{"formula": "CoFe5MnV(101) surface", "sg": "C2/m", "xc": "ML-DFT-PBEsol", "surface energy [J/m2]": 3.20}
{"formula": "V3Ti4Si", "sg": "R-3m", "case": "(11-26) surface", "xc": "ML-DFT (r2SCAN)", "electron work function [eV]": 3.66}
{"formula": "Ag2GaIn16Ge3", "sg": "Immm", "xc": "ML-DFT (r2SCAN)", "modulus of rigidity (G) [GPa]": 9.5}
{"formula": "cubic Ar(100) deposited on monoclinic MgWO4(010)", "xc": "ML-r²SCAN+rVV10 with HSE06 band edges", "valence band offset Ev(film) − Ev(substrate) [eV]": -3.19}
{"formula": "HfO2", "sg": "P21/c", "case": "titanium-for-hafnium substitution", "xc": "ML-PBE0", "remark": "further charges may be stable", "trap level Et − Ev (0/-) [eV]": 4.06}
{"formula": "R-3m Ge4As2Te7(0001) on P-3m1 SnS2(0001)", "xc": "ML-r²SCAN+rVV10 with HSE06 band edges", "valence band offset Ev(film) − Ev(substrate) [eV]": 2.21}
{"formula": "Mo2TaLiO6", "sg": "R3", "xc": "ML-r²SCAN+U", "enthalpy of formation [eV per atom]": -2.45}
{"formula": "cubic NaF(100) deposited on cubic BAs(110)", "xc": "ML-r²SCAN+rVV10 with HSE06 band edges", "valence band offset Ev(film) − Ev(substrate) [eV]": -2.98}
{"formula": "NiAlSb(111) surface", "sg": "F-43m", "xc": "ML-DFT (r2SCAN)", "Ead of C using r²SCAN [eV]": 3.47}
{"formula": "melt-quenched amorphous zirconium zinc oxide (Zn/(Zr+Zn) = 0.34)", "xc": "ML-r²SCAN+rVV10", "remark": "a learned potential made the glass", "formation energy [eV per atom]": -3.13}
{"formula": "Ca4Si8Ni4RhAu3", "sg": "I-4m2", "xc": "ML-r²SCAN, quasi-harmonic to first order", "average linear CTE at 300 K (r2SCAN) [10⁻⁶/K]": 12.6}
{"formula": "CdTe", "sg": "P63mc", "xc": "ML-HSEsol", "total (electronic + ionic) dielectric constant": 9.6}
{"formula": "hexagonal K3P(10-10) deposited on orthorhombic SrZnO2(101)", "xc": "ML-r²SCAN+rVV10 with HSE06 band edges", "valence band offset Ev(film) − Ev(substrate) [eV]": 2.29}
{"formula": "Pb0.5Sr0.5SnO3/SrHfO3 on K0.5Ag0.5NbO3(001)", "xc": "an ML model of a dielectric-dependent hybrid + spin-orbit coupling", "remark": "this method failed a lab check", "valence band offset Ev(first layer) − Ev(second layer) [eV]": 0.96}
{"formula": "CaLiPO4", "sg": "Cmcm", "xc": "ML-DFT (r2SCAN)", "CBM effective mass [m_e]": 0.58}
{"formula": "MgZr3Y3Te2", "sg": "P-62m", "xc": "ML-DFT (r2SCAN)", "modulus of rigidity (G) [GPa]": 41.8}